A fitted model's guesses (not calculations):

We ran ML-DFT-HSE06 on a (111)-oriented surface of Na3 O1 P1 Se3 (#36) (from the bulk band edges) and found that its ionisation energy is 5.52 eV.

When Ca2 O8 W3 (#198) is calculated with ML-r2SCANh, the formation energy from the elements is -2.47 eV/atom.

When a (10$\bar{2}$)-oriented surface of F2 Na1 O2 Zr1 (#14) (from the bulk band edges) is calculated with ML-DFT-HSE06, the ionisation energy is 7.06 eV.

When Ba2 Ge1 Te5 (#62) is calculated with ML-r2SCAN+rVV10, the estimated E$_{g}$ is 0.19 eV.

When the CaHfO$_{3}$/NaSbO$_{3}$ heterojunction on LaAlO$_{3}$(001) is calculated with an ML model of a dielectric-dependent hybrid + spin-orbit coupling (remark: this method failed a lab check), the E$_{c}$(NaSbO$_{3}$) - E$_{c}$(CaHfO$_{3}$) is -3.40 eV.

We ran ML-DFT-r2SCAN on Ta4V3Si7 (P4/mcc) and found that its estimated E$_{g}$ is 0.00 eV.

When N8 O1 Zr8 (#160) is calculated with ML-DFT-r2SCAN, the plasma frequency is 4.07 eV.

We ran ML-HSE06 + spin-orbit coupling on the Cd$_{0.875}$Hg$_{0.125}$Te/MgTe heterojunction on CdTe(110) (remark: this method failed a lab check) and found that its E$_{v}$(Hg$_{0.125}$Cd$_{0.875}$Te) - E$_{v}$(MgTe) is 0.75 eV.

When a (100)-oriented surface of chromium(II) orthosilicate (#62) is calculated with an ML model of the study of adsorption in HSE06+D4 (starting from r2SCAN's structures), the H adsorption energy (HSE06+D4) is 0.38 eV.

We ran ML-HSE06 + spin-orbit coupling on the In$_{0.8125}$Al$_{0.1875}$As$_{0.5}$P$_{0.5}$/In$_{0.75}$Al$_{0.125}$Ga$_{0.125}$As$_{0.875}$P$_{0.125}$ heterojunction on InP(001) (remark: this method failed a lab check) and found that its E$_{v}$(In$_{0.8125}$Al$_{0.1875}$As$_{0.5}$P$_{0.5}$) - E$_{v}$(In$_{0.75}$Al$_{0.125}$Ga$_{0.125}$As$_{0.875}$P$_{0.125}$) is -0.22 eV.

We ran ML-r2SCAN+rVV10 on As2 Ga12 P9 Sb1 (#157) and found that its shear modulus μ is 53 GPa.

We ran ML-DFT-r2SCAN on the (116) surface of Tb2PdPt4Si2 (I4/mmm) and found that its WF is 4.26 eV.